Machine-learning estimates, not calculations

Calculations on cubic ThRh3 (111) with a tetragonal Sn (101) overlayer with ML-predicted r2SCAN+rVV10 yield a work of separation W_sep of 3 J/m^2. Calculations on rhombohedral PdCoO2 (0001) with a cubic Li (100) overlayer with ML-predicted r2SCAN+rVV10 yield a work of separation W_sep of 4.9 J/m^2. Calculations on SiC (110) [F-43m] with a cubic CoSb3 (110) overlayer with ML-predicted r2SCAN+rVV10 yield a work of separation W_sep of 2 J/m^2. With ML-predicted r2SCAN+rVV10, we obtain for trigonal BeF2 (01-11) with a cubic Ge (110) overlayer a work of separation W_sep of 0.6 J/m^2. With ML-predicted r2SCAN+rVV10, we obtain for Fd-3m LaRu2(100) on I41/amd Mo2N(001) a work of separation W_sep of 3.1 J/m^2. Calculations on cubic Cr (100) with a cubic Ag (110) overlayer with ML-predicted r2SCAN+rVV10 yield a work of separation W_sep of 2.4 J/m^2. Calculations on Hf (0001)/N-terminated Ta2N (11−21) with ML-predicted r2SCAN+rVV10 (remark: this method has passed no lab check, and failed one on pairs that react) yield a work of separation W_sep of 4.5 J/m^2. With ML-predicted r2SCAN+rVV10, we obtain for cubic TaIr3 (111) with a trigonal Ta2C (0001) overlayer a work of separation W_sep of 6.1 J/m^2. With ML-predicted r2SCAN+rVV10, we obtain for Cu (111)/ZnO (11−20) (remark: this method failed a lab check: a work of adhesion's change between two substrates) a work of separation W_sep of 1.4 J/m^2. Calculations on C2/m TaAs2(20-1) on P63/mmc Os(10-11) with ML-predicted r2SCAN+rVV10 yield a work of separation W_sep of 3.7 J/m^2. With ML-predicted r2SCAN+rVV10, we obtain for Al3Sc (111)/Al-terminated AlB2 (0001) (remark: this method has passed no lab check, and failed one on pairs that react) a work of separation W_sep of 2.2 J/m^2. With ML-predicted r2SCAN+rVV10, we obtain for hexagonal Mg (10-10) with a tetragonal TaRu (110) overlayer a work of separation W_sep of 2.8 J/m^2.